Estimates, from a fitted model

Columns: ML-estimated band gap energy [eV]; ML-estimated melting temperature T_m [K]; ML-estimated highest Γ-point phonon frequency [cm⁻¹]
KSe2V: 0.80 1300 300
Ge0.5Si0.5O2: 6.80 1400 1100
Te0.99Se0.01 (P3121, No. 152): 0.34 700 150
Rb0.04Cs0.96YbS2: 2.81 1600 290
CInO5Tb: 4.54 1700 1500
Bi2MgRb2S5: 1.46 1100 330
B3NaS6Sr: 3.27 920 950
Li2KV0.04Mo0.96F6: 3.88 1000 580
Bi9S5.5Te0.5O7.5: 1.18 1000 500
C2Mn: 2.51 1500 1500
Zn2BiSbSe5: 1.17 990 240
AlCoInTe2Se2: 1.39 1200 360
EuNaPS4 (Ama2, No. 40): 2.39 1100 530
CdS0.39Te0.61: 1.51 1300 280
Be0.95Cd0.05Te: 2.86 1700 510
Cl9La3MnSe3Tl4: 2.74 950 260